# Values estimated by a neural network for known or invented materials

According to ML-r2SCAN with HSE06's shift, amorphous Hf-Y-Ti-O (cation ratio Hf:Y:Ti = 47:34:19) (remark: a learned potential made the glass; this method failed a lab check) has an estimated Tauc gap of 4.44 eV. According to an ML model of the study of a defect (r2SCAN, against HSE06's band edges), silicon incorporated on the nitrogen sublattice (Si_N) in orthorhombic MgN₂Sn (remark: further charges may be stable) has a defect's formation energy in mid-gap, under the growth that favours it of 5.96 eV. At the ML-r²SCAN level, Al7Ga4CuPd5 [P4/mmm] shows a plasma frequency of 6.19 eV. According to ML-r2SCAN+rVV10, tetragonal WSi₂ (101) deposited on trigonal Ge₂As₂Te₅ (0001), fit 2 (remark: this method failed a lab check) has a work of separation of 0.81 J/m². At the ML-HSE06 + SOC level, CdS0.625Te0.375/AlAs0.0625Sb0.9375 on GaSb(110) (remark: this method failed a lab check) shows an electron barrier from the first layer into the second of 1.12 eV. At the ML-HSE06 level, the (101) surface of KTl(CN)4 [I41/a] (from the bulk band edges) shows an ionization potential of 9.01 eV. According to ML-r²SCAN, amorphous Co-B-Mo (17 at.% B and 6 at.% Mo, balance Co) (remark: a learned potential made the glass) has a density of 8.61 g/cm³. At the ML-r2SCAN+rVV10 level, the CuAu (101)–PtCoO₂ (011̄2) interface (remark: this method failed a lab check) shows a work of separation of 1.87 J/m².